Machine-learning estimates for known or invented materials:

With ML-r2SCAN+rVV10 with HSE06 band edges, we obtain for lead sesquioxide (100) grown on BaMg2Bi2(10-11) a valence band offset Ev(Pb2O3) − Ev(BaMg2Bi2) of -2.13 eV.

Calculations on amorphous (SiO2)0.583(GeO2)0.375(K2O)0.042 with ML-r2SCAN+rVV10 (remark: a learned potential made the glass) yield an elastic modulus (E) of 52.8 GPa.

Calculations on Tc2CaSi2 (#139) with ML-r2SCAN yield a shear modulus μ of 50 GPa.

Calculations on SnPd3K2S6 (#164) with ML-r2SCAN yield an E_form of -0.80 eV per atom.